Within ML-r²SCAN, Na3BiS3 [P-31m] is found to have a bulk modulus of 36 GPa.
Within ML-r²SCAN, RbTiSe₂ [P6₃/mmc] is found to have a bulk modulus of 46 GPa.
Within ML-r2SCAN+rVV10, BaCaSe₂ [P4/nmm] is found to have a bulk modulus of 45 GPa.
Within ML-r²SCAN, Ti₂Cu₆Sb₆C₃O [P4/mmm] is found to have a bulk modulus of 97 GPa.
Ta₃PdGe₃ [Pnma] was studied in ML-r²SCAN, where its bulk modulus equals 190 GPa.
Within ML-r2SCAN+rVV10, MgC₁₀I₂H₁₀Br₂ [P-1] is found to have a bulk modulus of 13 GPa.
Within ML-r2SCAN+rVV10, Ba6Ta4Ge3O21 [C2/m] is found to have a bulk modulus of 160 GPa.
Cu₆ZnSn [Fm-3m] was studied in ML-r²SCAN, where its bulk modulus equals 136 GPa.